These calculated values have been blurred a little, so none is exact

approximate HSE06 gives Mg on Hf's site next to Zr on Hf's site in HfO2 [Pca21] a binding energy (positive if they attract) (Mg_Hf(-2) + Zr_Hf(0) → Mg_Hf–Zr_Hf(-2)) of 0.09 eV.

approximate HSE06 predicts that the 1NN complex of one N atom in an interstitial position with N at a site normally held by Si in silicon has a charge-neutral pair binding energy of 2.33 eV.

approximate HSE06 predicts that a Re_Mo substitution beside N in place of one S atom in 2H-MoS2 [P63/mmc] (remark: the donor level of Re_Mo is probably too deep) has an equilibrium binding energy at mid-gap of 0.39 eV.

approximate HSE06 predicts that the N_C-V_Si pair in 3C-SiC (remark: v_Si can rearrange into a lower defect) has a binding energy of the +1 complex of 0.54 eV.

approximate HSE06 predicts that the 1NN complex of the Ca-on-Al substitution with Hf at a site normally held by Al in sapphire (Al2O3) has an association energy for Ca_Al(+1) + Hf_Al(+1) → Ca_Al–Hf_Al(+2) of 0.56 eV.

approximate HSE06 gives a nearest-neighbor pair of substitutional F on the O sublattice and Ca on the Ga site in β-Ga2O3 an energy lowering upon pairing, Ca_Ga(-1) + F_O(+1) → Ca_Ga–F_O(0) of 1.38 eV.

approximate HSE06 gives the Nb_Zr-V_Zr complex in monoclinic ZrO2 (remark: v_Zr can rearrange into a lower defect) a binding energy (positive if they attract) (Fermi level at the conduction band's bottom) of -0.44 eV.

approximate HSE06 gives the Al_Zr-V_O pair in HfZrO4 [Pc] (an ordered alloy) a Fermi-level-dependent binding energy at mid-gap of 1.2 eV.

approximate HSE06 predicts that the Mg-on-Si substitution and F on the O sublattice on neighbouring sites in α-quartz SiO2 (remark: the host may rearrange around F_O(0); the host may rearrange around Mg_Si(0)) has a binding energy (positive if they attract) (between neutral defects) of 5.73 eV.

approximate HSE06 predicts that one Sn atom in place of a host In atom adjacent to Mo at a site normally held by In in bixbyite In2O3 [Ia-3] has a binding energy with the Fermi level at the host's own trapped hole's level of -1.03 eV.

approximate HSE06 gives C on B's site next to S on N's site in cubic BN (remark: C_B–S_N(0) can rearrange into a lower defect; C_B–S_N can rearrange into a lower defect) a binding energy for all-neutral constituents of 2.55 eV.

approximate HSE06 predicts that substitutional Li on the Ga site directly beside the Be_Ga substitutional defect in wurtzite GaN (remark: the host may rearrange around Be_Ga–Li_Ga(+1)) has a fixed-charge binding energy (q = +1) of 1.13 eV.

approximate HSE06 gives the Ga_Al substitutional defect next to a vacancy on the N sublattice in wurtzite AlN [P63mc] a binding energy for Ga_Al(0) + v_N(-1) → Ga_Al–v_N(-1) of 0.57 eV.

approximate HSE06 predicts that a complex of tin at a zinc site and a H_i interstitial in wurtzite ZnO has a binding energy (positive if they attract) (Fermi level at the conduction band's bottom) of 0.86 eV.